Estimates, from a fitted model

# ML-estimated energy gap [eV]; ML-estimated heat of formation [eV/atom]; ML-estimated Debye temperature [kelvin]
AsYH2F10 = 7.79, -2.7, 251
K3CaH5 = 4.74, -0.39, 343
Ca0.8Sr0.2O = 6.27, -3.2, 568
ScY2H9 = 2.38, -0.60, 559
LaGe2F11 = 8.48, -3.2, 285
K0.62Rb0.38ClF4 [C2/c] = 4.52, -1.5, 186
ErBiP2O8 = 4.41, -2.7, 391
Ba3GeSb2Se8 [Pnma, orthorhombic] = 1.12, -1.2, 185
TbDyS3 = 2.24, -2.3, 287
SeI4 = 1.20, 0.03, 103
BrN0.85Al0.15 = 3.33, -0.24, 122
ErGaO3 = 4.89, -3.1, 486
Rb2Ti3SnO9 = 3.30, -2.8, 446
KTb9(Cd2S9)2 = 2.44, -1.9, 240
RbAlTe2 = 2.61, -1.0, 144
Sr6Mg3Zn3P3N13 = 2.95, -1.0, 476
KSrP3O9 = 7.60, -2.7, 397
Ga0.02B1.98O3 = 5.65, -2.7, 653
H5LaRb2 = 4.10, -0.43, 237
K2EuNaCl6 = 3.02, -2.3, 200
Ba3IP3O10 = 5.81, -3.0, 309
K3Nb2Ag3Se8 = 1.91, -0.8, 152
Ni0.9Fe0.1C2S2N2 = 2.58, 0.13, 258
Rb2Hg3S4 = 2.64, -0.69, 145